Properties predicted by machine learning

Crystal	Symmetry	Case	Functional	Remark	Transition level above valence band (+1/0) [eV]
orthorhombic SnGeO4	Cmmm	antimony-for-germanium substitution (Sb(Ge))	ML-HSE06	further charges may be stable	3.0
rhombohedral molybdenum ditelluride	R3m	iodine-for-tellurium substitution (I(Te))	ML-HSE06	further charges may be stable	1.1
orthorhombic tellurium dioxide	P2_12_12_1	ruthenium-for-tellurium substitution (Ru(Te))	ML-HSE06	further charges may be stable	0.9
hexagonal copper indium oxide	P6_3/mmc	indium antisite on the copper site (In(Cu))	ML-r2SCAN with HSE06 band edges	further charges may be stable	1.2
tetragonal Ag2CdGeSe4	I-42m	samarium-for-cadmium substitution (Sm(Cd))	ML-HSE06	further charges may be stable; 4f levels left out	0.8
monoclinic Zn4O(AsO4)2	P2_1/c	molybdenum-for-arsenic substitution (Mo(As))	ML-r2SCAN with HSE06 band edges	further charges may be stable	3.2
AlNbO4	P2/c	Nb on Al's site	ML-r2SCAN with HSE06 band edges	further charges may be stable	4.0
triclinic La6O8(O2)	P-1	lanthanum self-interstitial (La(i))	ML-DD-RSH-CAM	further charges may be stable	5.2
orthorhombic lithium niobium silver oxide LiNb3Ag2O9	P2_12_12_1	vacant oxygen site (Va(O))	ML-r2SCAN with HSE06 band edges	further charges may be stable	2.6
SrS	Fm-3m	S vacancy	ML-DD-RSH-CAM	further charges may be stable	3.4
rhombohedral LiMgAl3Si9O24	R3	vacant oxygen site (Va(O))	ML-DD-RSH-CAM	further charges may be stable	4.9
MgF2	Pbcn	Cl on F's site	ML-r2SCAN with HSE06 band edges	further charges may be stable	2.0